InSe(0001) [R3m] contacted by Bi(0001) [R-3m]; ML-r2SCAN+rVV10 with HSE06 band edges (remark: this method failed a lab check); electron barrier: -0.27 eV
Te(10-10) [P3121] contacted by NbGa3(001) [I4/mmm]; ML-r2SCAN+rVV10 with HSE06 band edges (remark: this method failed a lab check); electron barrier: 0.28 eV
Pm-3m LaPb3(111) on F-43m BP(110); ML-r2SCAN+rVV10 with HSE06 band edges (remark: this method failed a lab check); electron barrier: 1.34 eV
La4O4Se3(110) [Amm2] contacted by Co(110) [Fm-3m]; ML-r2SCAN+rVV10 with HSE06 band edges (remark: this method failed a lab check); electron barrier: 0.61 eV
BN(0001) [P63/mmc] contacted by VH2(111) [Fm-3m]; ML-r2SCAN+rVV10 with HSE06 band edges (remark: this method failed a lab check); electron barrier: 2.95 eV
La2O2Se(0001) [P-3m1] contacted by ZrN(100) [Fm-3m]; ML-r2SCAN+rVV10 with HSE06 band edges (remark: this method failed a lab check); electron barrier: 0.48 eV
AlSb(110) [F-43m] contacted by Cd(0001) [P63/mmc]; ML-r2SCAN+rVV10 with HSE06 band edges (remark: this method failed a lab check); electron barrier: 1.07 eV
MgAl2Se4(0001) [R-3m] contacted by Mo2B(001) [I4/mcm]; ML-r2SCAN+rVV10 with HSE06 band edges (remark: this method failed a lab check); electron barrier: 0.20 eV
C2/m TiO(20-1) on I-43d Sc4C3(110); ML-r2SCAN+rVV10 with HSE06 band edges (remark: this method failed a lab check); electron barrier: 0.66 eV
LiCl(100) [Fm-3m] contacted by TaN(100) [Fm-3m]; ML-r2SCAN+rVV10 with HSE06 band edges (remark: this method failed a lab check); electron barrier: 2.82 eV
Cu2CdGeTe4(001) [I-42m] contacted by AlB2(10-11) [P6/mmm]; ML-r2SCAN+rVV10 with HSE06 band edges (remark: this method failed a lab check); electron barrier: 0.09 eV
P63/mmc Hf(0001) on R-3m KPrS2(10-14), fit 2; ML-r2SCAN+rVV10 with HSE06 band edges (remark: this method failed a lab check; 4f levels left out); electron barrier: 0.25 eV
Ge(111) [Fd-3m] contacted by HoTe(100) [Fm-3m]; ML-r2SCAN+rVV10 with HSE06 band edges (remark: this method failed a lab check; 4f levels left out); electron barrier: 0.66 eV
Pa-3 PdAs2(100) on R-3m CsErO2(0001); ML-r2SCAN+rVV10 with HSE06 band edges (remark: this method failed a lab check; 4f levels left out); electron barrier: 3.85 eV
BaSnO3(100) [Pm-3m] contacted by NbC(100) [Fm-3m]; ML-r2SCAN+rVV10 with HSE06 band edges (remark: this method failed a lab check); electron barrier: -0.49 eV
AgInS2(110) [I-42d] contacted by C(0001) [P63/mmc], coincidence cell 2; ML-r2SCAN+rVV10 with HSE06 band edges (remark: this method failed a lab check); electron barrier: -0.01 eV
ZnAl2O4(111) [Fd-3m] contacted by NbGe2(10-10) [P6222]; ML-r2SCAN+rVV10 with HSE06 band edges (remark: this method failed a lab check); electron barrier: 2.22 eV
ZnTe(110) [F-43m] contacted by NbC(100) [Fm-3m]; ML-r2SCAN+rVV10 with HSE06 band edges (remark: this method failed a lab check); electron barrier: 1.22 eV
AlP(110) [F-43m] contacted by W(100) [Pm-3n]; ML-r2SCAN+rVV10 with HSE06 band edges (remark: this method failed a lab check); electron barrier: 0.63 eV
Ga2O3(100) [C2/m] contacted by MgAu(111) [Pm-3m]; ML-r2SCAN+rVV10 with HSE06 band edges (remark: this method failed a lab check); electron barrier: 0.01 eV
Fm-3m Co2MnSi(111) on Fm-3m Li2O(111); ML-r2SCAN+rVV10 with HSE06 band edges (remark: this method failed a lab check); electron barrier: 2.89 eV
Cmcm CrB(010) on Fm-3m ScN(100); ML-r2SCAN+rVV10 with HSE06 band edges (remark: this method failed a lab check); electron barrier: 0.04 eV
CdZnTe2(100) [P-4m2] [zincblende (110)] contacted by Mg(0001) [P63/mmc]; ML-r2SCAN+rVV10 with HSE06 band edges (remark: this method failed a lab check); electron barrier: 0.52 eV
InSb(110) [F-43m] contacted by TaN(10-10) [P-6m2]; ML-r2SCAN+rVV10 with HSE06 band edges (remark: this method failed a lab check); electron barrier: -0.13 eV
Fm-3m Al(111) on Fd-3m C(110); ML-r2SCAN+rVV10 with HSE06 band edges (remark: this method failed a lab check); electron barrier: 4.34 eV
NdPO4(010) [P21/c] contacted by BiTi8O7(010) [Cmmm]; ML-r2SCAN+rVV10 with HSE06 band edges (remark: this method failed a lab check; 4f levels left out); electron barrier: 2.54 eV
Fd-3m YIr2(111) on P-3m1 SnS2(0001); ML-r2SCAN+rVV10 with HSE06 band edges (remark: this method failed a lab check); electron barrier: 0.49 eV
P63/mmc MnSb(10-11) on Ia-3 Dy2O3(110); ML-r2SCAN+rVV10 with HSE06 band edges (remark: this method failed a lab check; 4f levels left out); electron barrier: 1.46 eV
Tb2O2Te(102) [I4/mmm] contacted by TiO(20-1) [C2/m], coincidence cell 2; ML-r2SCAN+rVV10 with HSE06 band edges (remark: this method failed a lab check; 4f levels left out); electron barrier: 0.21 eV
Sm2O2Se(01-11) [P-3m1] contacted by PtCoO2(01-12) [R-3m]; ML-r2SCAN+rVV10 with HSE06 band edges (remark: this method failed a lab check; 4f levels left out); electron barrier: 1.88 eV
P-6m2 ZrTe(10-10) on P3121 GaPO4(10-12), fit 2; ML-r2SCAN+rVV10 with HSE06 band edges (remark: this method failed a lab check); electron barrier: 2.44 eV
Sr2NBr(0001) [R-3m] contacted by ZrTe(10-11) [P-6m2]; ML-r2SCAN+rVV10 with HSE06 band edges (remark: this method failed a lab check); electron barrier: 0.83 eV